ML estimates for possibly hypothetical materials (not first-principles results)

When orthorhombic CuMg4Sr (Pmma, no. 51) is calculated with ML-DFT-r2SCAN, the shear modulus is 20.3 GPa.
When Cd0.1875Mg0.8125S0.6875Se0.3125/In0.375Al0.125Ga0.5As0.9375Sb0.0625 on GaAs(110) is calculated with ML-HSE06 + SOC (remark: this method failed a lab check), the ΔEc (In0.375Al0.125Ga0.5As0.9375Sb0.0625 relative to Cd0.1875Mg0.8125S0.6875Se0.3125) is -0.35 eV.
When AgBiHfTiO6 (R3) is calculated with ML-DFT-r2SCAN, the formation enthalpy is -2.45 eV atom⁻¹.
When orthorhombic AgLiF4 (Cmc2_1, no. 36) is calculated with ML-DFT-r2SCAN, the electronic part of the relative permittivity at the r²SCAN level is 2.96.
When Al0.25Ga0.75As/GaP on GaAs(001) is calculated with ML-HSE06 + SOC (remark: this method failed a lab check), the ΔEv (Al0.25Ga0.75As relative to GaP) is 0.14 eV.
We ran ML-r2SCAN+rVV10 on tetragonal Fr3Ge2F7 (I4/mmm, no. 139) and found that its mh is 0.42 mₑ.
We ran ML-DFT-r2SCAN on Ta8CuSe2 (P-4m2) and found that its electrical resistivity at 300 K is 129 μΩ-cm.
When triclinic V3Y11O24 (P1, no. 1) is calculated with ML-DFT-HSE06, the optical permittivity ε_opt is 3.87.
When amorphous Bi20Se73S7 is calculated with ML-r2SCAN with HSE06's shift (remark: a learned potential made the glass; this method failed a lab check), the estimated E_Tauc is 1.27 eV.
We ran ML-DFT-r2SCAN on Fe4CuPd (F-43m) and found that its shear modulus is 65 GPa.
When a single vanadium impurity atom in hexagonal Ti (P6_3/mmc, no. 194) is calculated with ML-DFT-r2SCAN, the enthalpy of solution from the pure element is 0.46 eV.
When the point defect Fe_Ca in orthorhombic Ca2SiO4 (Pnma, no. 62) is calculated with ML-r2SCAN with HSE06 band edges (remark: further charges may be stable), the charge-state transition level (0/−1) referenced to the VBM is 5.37 eV.
We ran ML-r2SCANh on monoclinic Hg2Br5H (C2, no. 5) and found that its optical permittivity ε_opt is 3.86.
When amorphous barium yttrium lanthanum oxide (Ba0.68Y0.23La0.09O1.16) is calculated with ML-r2SCAN+rVV10 (remark: a learned potential made the glass), the density (d) is 5.42 g/cm^3.
When Cs and Tl on each other's sites in Cs3Sr3Tl3Te4Pt (Fddd) (charge: 0) is calculated with ML-DFT-r2SCAN, the defect formation energy E_form of a closely spaced antisite pair is 0.82 eV.
When monoclinic Sn3Th4Y2Nd4S20 (P2_1, no. 4) is calculated with ML-DFT-r2SCAN, the formation enthalpy is -1.99 eV atom⁻¹.